Estimates from a network trained on simulations for real and hypothetical materials:

MgO [F-43m, no. 216], Mg-site Eu by ML-r2SCAN+rVV10 with HSE06 band edges (remark: further charges may be stable) -> transition level above valence band (+1/0) 3.51 eV
Hf3PdPb2O12 [C2/m, no. 12], O self-interstitial by ML-r2SCAN with HSE06 band edges (remark: further charges may be stable) -> transition level above valence band (+1/0) 1.11 eV
yttrium gallium garnet (Y3Ga5O12), Y-site Mg by ML-r2SCAN with HSE06 band edges (remark: further charges may be stable) -> transition level above valence band (+1/0) 0.55 eV
Ca2CdAs2 [Cm, no. 8], Ca-on-As antisite by ML-r2SCAN with HSE06 band edges (remark: further charges may be stable) -> transition level above valence band (+1/0) 0.81 eV
Ba2Am2O5 [P21/c, no. 14], Am vacancy by ML-HSE06 (remark: further charges may be stable) -> transition level above valence band (+1/0) 0.50 eV
SrLa2Al2O7 [I4/mmm, no. 139], Al-site Si by ML-r2SCAN with HSE06 band edges (remark: further charges may be stable) -> transition level above valence band (+1/0) 4.29 eV
Sb2(SO4)3 [P21/c, no. 14], interstitial H atom by ML-r2SCAN with HSE06 band edges (remark: further charges may be stable) -> transition level above valence band (+1/0) 3.41 eV
ZnAlPS [Pmm2, no. 25], S-site F by ML-HSE06 (remark: further charges may be stable) -> transition level above valence band (+1/0) 1.94 eV
KLa2AuO4 [P-3m1], N on O's site by ML-r2SCAN with HSE06 band edges (remark: further charges may be stable) -> transition level above valence band (+1/0) 1.01 eV
Ba2InSbO6 [Fm-3m], La on Ba's site by ML-r2SCAN with HSE06 band edges (remark: further charges may be stable) -> transition level above valence band (+1/0) 2.59 eV
Cu2HgSiTe4 [I-42m, no. 121], Cu-site Ag by ML-r2SCAN+rVV10 with HSE06 band edges (remark: further charges may be stable) -> transition level above valence band (+1/0) 0.11 eV
BaS2 [C2/c], O on S's site by ML-r2SCAN+rVV10 with HSE06 band edges (remark: further charges may be stable) -> transition level above valence band (+1/0) 0.56 eV